| Compound | Space group | Case | Method | Remark | Result |
|---|---|---|---|---|---|
| Ba$_2$SrCaIr | P4/mmm | - | ML-r2SCAN | - | bare plasma frequency ω$_{pl}$ 2.74 eV |
| Ca2Pd3Ga5 | Ibam | - | ML-r2SCAN | - | bare plasma frequency ω$_{pl}$ 3.55 eV |
| Ba$_2$Fe$_3$ | Cmce | (001) slab | ML-r2SCAN | - | surface formation energy 0.30 J/m² |
| KTlTiO3 | Pbcm | (111) surface | ML-r2SCAN | - | valence band maximum below the vacuum level 4.72 eV |
| SrMgAl | P-62m | (10-10) surface | ML-r2SCAN | - | work function φ 2.68 eV |
| KMg3AlS3O10(OH)2 | P1 | - | ML-r2SCAN | - | hole effective mass m$_h$* 9.9 m_e |
| YGe on 3C-SiC(001) | - | - | ML-r2SCAN with HSE06 band edges | this method failed a lab check | electron injection barrier 0.50 eV |
| TlAg$_3$S$_2$ | Fd$\bar{3}$m | - | ML-r2SCAN | - | modulus of rigidity 8.8 GPa |
| amorphous Te$_{0.45}$Zn$_{0.25}$Na$_{0.21}$Sn$_{0.09}$O$_{1.44}$ | - | - | ML-r2SCAN | a learned potential made the glass | static dielectric constant 14.4 |
| MgBe$_2$Se$_3$ | Fdd2 | aluminum on the beryllium site | ML-r2SCAN with HSE06 band edges | further charges may be stable | charge-state transition level (0/+) referenced to the VBM 3.39 eV |
| Ac$_3$Y$_3$Co$_4$Se$_2$S$_5$ | F$\bar{4}$3m | neutral sulfur vacancy defect, under sulfur-rich conditions | ML-r2SCAN+rVV10 | - | defect formation energy 4.92 eV |
| Pt2Sn3 on CdSe(0001) | - | - | ML-r2SCAN with HSE06 band edges | this method failed a lab check | electron injection barrier -0.01 eV |
| SrCuTeO$_5$ | C2/c | - | ML-r2SCAN | - | bulk elastic modulus 104 GPa |
| Tl$_3$As$_5$O$_{14}$ | P31m | - | ML-r2SCAN | - | high-frequency dielectric constant 3.51 |
| a-Nb$_{0.6}$Hf$_{0.4}$O$_{2.3}$/monolayer MoTe$_2$ insulator-semiconductor interface | - | - | ML-r2SCAN with hybrid band edges | a learned potential made the glass; this method failed a lab check | ΔE$_c$ (insulator minus the semiconductor) 0.21 eV |
| amorphous P$_{0.64}$Sn$_{0.2}$Ga$_{0.16}$O$_{2.24}$ | - | - | ML-r2SCAN+rVV10 | a learned potential made the glass | ΔE$_f$ -2.19 eV atom⁻¹ |
| RbMnO$_4$ | Pnma | - | ML-r2SCAN | - | estimated band gap 2.40 eV |
| RbGeBPt$_6$ | P2$_1$/m | - | ML-r2SCAN | - | bulk elastic modulus 119 GPa |
| Si–Si$_{0.65625}$Ge$_{0.25}$Sn$_{0.09375}$ heterointerface, pseudomorphic on Ge(001) | - | - | ML-HSE06+SOC | this method failed a lab check | valence band offset (first layer relative to the second layer) -0.19 eV |
| CdZn3Se4 | Amm2 | - | ML-r2SCAN+rVV10 | - | m$_e$* 0.128 m_e |
| monolayer Sb2Te3 on IrO2(110) | - | - | ML-r2SCAN+rVV10 with HSE06 band edges | this method failed a lab check | electron injection barrier 0.07 eV |
| amorphous Nb$_{0.57}$Hf$_{0.32}$Bi$_{0.11}$O$_{2.23}$ | - | - | ML-r2SCAN | a learned potential made the glass | static dielectric constant 21.6 |
| crystalline Mo$_3$TaN$_4$/a-SiO$_2$ interface | - | - | ML-r2SCAN | a learned potential made the glass; this method failed a lab check | effective work function of the metal on the dielectric 3.72 eV |
| amorphous Si53Ta47 oxide | - | - | ML-r2SCAN | a learned potential made the glass | estimated electronic gap counting tail states 4.01 eV |